These calculated values have been blurred a little, so none is exact.

For a N–Ga defect pair (N_O–Ga_Si) in low quartz (SiO₂), the binding energy of the complex for neutral defects (isolated defects minus complex) expected from approximate HSE06 hybrid DFT is 1.9 eV.
According to approximate HSE06 hybrid DFT, the segregation energy from bulk Si for C_Ge or C_Si at the Si₀.₇₅Ge₀.₂₅/Si(001) interface (1.69×10¹⁴ per cm²) (remark: the alloy is an ordered stand-in) equals 0.1 eV.
For diffusion of the Ge_Ta-Va_Ta complex in cubic Ta (Im-3m, bcc), the binding energy of the solute-vacancy pair (positive when bound) expected from approximate r2SCAN meta-GGA is about 0.42 eV.
Next is Co in Pt at 850 K, where approximate r2SCAN meta-GGA puts the solute segregation energy at the strongest trapping site at -0.1 eV.
We consider diffusion of the Zr_Al-Va_Al complex in cubic Al (Fm-3m, fcc), for which the approximate r2SCAN meta-GGA Q_d is 1.37 eV.
The approximate dielectric-dependent hybrid + SOC functional places the hole barrier from PbSn₀.₂₅Ti₀.₇₅O₃ into KTaO₃ for the PbSn₀.₂₅Ti₀.₇₅O₃/KTaO₃ heterojunction, (001) orientation, at the in-plane lattice constant of SrTiO₃ at 0.99 eV.
Density functional theory with approximate HSE06 hybrid DFT puts the charge-state transition level (-1/0) referenced to the VBM for a Cr–Au defect pair (Crᵢ–Au_Si) in diamond cubic Si at 0.81 eV.
The approximate HSE06 hybrid DFT data give the metastable charge-state transition level (-3/-2) under the CBM for F on O's site next to a vacancy of Hf in HfSiO4 (I41/amd) as about 5.80 eV.
The entry for an O–O defect pair (Oᵢ–O_N) in beta-Si₃N₄ (P6₃/m) records the approximate HSE06 hybrid DFT binding energy of the complex for p-type limit, E_F = E_v (isolated defects minus complex) as about -0.09 eV.
For interstitial hydrogen at the interface of Si₀.₇₅Ge₀.₂₅ grown on (001)-oriented silicon (1.69×10¹⁴ per cm²) (remark: the alloy is an ordered stand-in), the approximate r2SCAN meta-GGA partition energy in Si₀.₇₅Ge₀.₂₅ relative to Si is 0.0 eV.
For diffusion of the Ni_Ta-Va_Ta complex in cubic Ta (Im-3m, bcc), the approximate r2SCAN meta-GGA energy of vacancy formation is 3.16 eV.
In approximate HSE06 hybrid DFT, the binding energy of the complex for n-type limit, E_F = E_c (isolated defects minus complex) associated with a Li–Li defect pair (Li_Al–Li_Al) in wurtzite AlN (remark: Li_Al–Li_Al(-4) may not be converged; Li_Al–Li_Al can rearrange into a lower defect) is about -2.2 eV.
The approximate r2SCAN (Ansatz, on VASP's structure, k points: 4) value of the segregation energy with respect to a bulk site for As_Si at the a-Ti₀.₅₀(Si,Ge)0.50/Si₀.₅Ge₀.₅ interface (sample 23, plane 3, site 1, coordinated by 4 Si) is about -0.67 eV.
Q: What is the approximate HSE06 hybrid DFT binding energy of the complex for neutral defects (isolated defects minus complex) for a H–Ti defect pair (Hᵢ–Ti_Al) in α-Al₂O₃? A: 2.15 eV.
The approximate r2SCAN meta-GGA data give the metastable charge-state transition level (-1/0) referenced to the VBM for a Ba substitutional on Hf in monoclinic HfO₂ (remark: the host may rearrange around Ba_Hf(0)) as 0.66 eV.
The approximate PBE0 result for the binding energy of the complex for (La_Hf–N_O)⁺² from La_Hf⁻¹ + N_O⁺³ (isolated defects minus complex) of a N–La defect pair (N_O–La_Hf) in ferroelectric orthorhombic HfO₂ is about 0.52 eV.
